ML-r²SCAN+U predicts that Pd2MnAlO7 (P-1) has a formation energy from the elements of -1.53 eV atom⁻¹.

ML-r2SCAN gives Ir2Pt6SiAg (R-3m) a formation energy from the elements of -0.15 eV atom⁻¹.

ML-PBEsol gives KTlSc3Te6 (C2) a formation energy from the elements of -1.02 eV atom⁻¹.

ML-r2SCAN gives AlNb3Ti4 (P4/mmm) a formation energy from the elements of -0.09 eV atom⁻¹.